formula & space group & case & functional & remark & result \\
\hline
CsC7Te & R-3, no. 148 & - & ML-r2SCAN & - & electron-phonon resistivity at 300 K 12 μΩ·cm \\
Sn6O11(010) slab & P-1, no. 2 & - & ML-r2SCAN & - & E_surf 0.9 J/m² \\
MgNi4S5 & C2221, no. 20 & temperature: 300 & ML-r2SCAN+rVV10 & - & average lattice thermal conductivity κ_L at 300 K without isotope scattering (Boltzmann transport equation, r2SCAN) 6 W m⁻¹ K⁻¹ \\
Ba3Y4O9 & P6322 & - & ML-r2SCAN & - & bulk modulus 108 GPa \\
Al31TaO48 & P-6, no. 174 & temperature: 300 & ML-r2SCAN & - & average lattice thermal conductivity κ_L at 300 K without isotope scattering (Boltzmann transport equation, r2SCAN) 14 W m⁻¹ K⁻¹ \\
Ge6H18N4O7S2 & P-1, no. 2 & - & ML-r2SCAN+rVV10 & - & average electron effective mass 1.1 m_0 \\
a-ZrO2 with a crystalline Hf3ScN4 metal gate & - & - & ML-r2SCAN & a learned potential made the glass; this method failed a lab check & gate electrode EWF 3.4 eV \\
amorphous Nb10Te48S42 & - & - & ML-r2SCAN+rVV10 & a learned potential made the glass & elastic modulus (E) 20 GPa \\
CsSmGeS4 & P212121, no. 19 & - & ML-r2SCAN+rVV10 & without LO-TO splitting & highest optical phonon frequency at Γ 427 cm⁻¹ \\
FeTiSbO6 & P42nm, no. 102 & - & ML-r2SCAN+U & without LO-TO splitting & highest optical phonon frequency at Γ 793 cm⁻¹ \\
Li2Ga2Se3S & C2, no. 5 & - & ML-HSE06 & - & estimated E_g 3.4 eV \\
In0.3125Al0.5Ga0.1875As–In0.0625Al0.75Ga0.1875Sb heterointerface (substrate: GaAs(110)) & - & - & ML-HSE06+SOC & this method failed a lab check & E_v(In0.3125Al0.5Ga0.1875As) - E_v(In0.0625Al0.75Ga0.1875Sb) -1.0 eV \\
CaInO(BO3) & Pnma, no. 62 & (001) surface plane & ML-PBEsol & - & E_surf 0.9 J/m² \\
Al4C2SeS & I-4, no. 82 & carbon-site boron & ML-r2SCAN with HSE06 band edges & further charges may be stable & acceptor ionization energy (0/-1) 1.3 eV \\
RbNaBeCl4 & P21/m, no. 11 & - & ML-r2SCAN+rVV10 & - & effective mass (holes) 2.2 m_0 \\
BaRhSiN & P4/nmm, no. 129 & - & ML-PBEsol & - & bulk modulus 106 GPa \\